Estimates, from a fitted model

# ML-estimated band gap E_g [eV]; ML-estimated volume per atom [Å³ per atom]
Ca₂LaNbO₆ = 4.05 13.7
Te2Pd3Cl20 = 1.77 27
Si₀.₀₂Ge₁.₉₈Sb₂Te₄Se = 0.60 29
K₂SnC₄F₂N₄ = 4.59 18.7
I₀.₀₆Cl₀.₉₄ = 2.72 28
Zn₈GeS₆ = 2.24 19.4
Ti₃Mn₂Zn₃C₂O₁₅ = 2.72 10.7
K₃Re₂Cl₁₁ = 2.08 27
monoclinic Cs₃Sm₂PS₁₁ (Cc) = 2.53 29
PbLa₂S₅O₁₄ = 4.59 14.7
Cd₂FeI₄ = 2.53 35
V2PdS6 = 0.56 17.7
cubic Rb₀.₀₅Cs₀.₉₅F (Fm3̄m) = 9.74 27
Cs1.8K1.2BP2 = 2.23 34
La₂SrNiO₅ = 2.48 14.4
TiTlO₂ = 1.78 15.6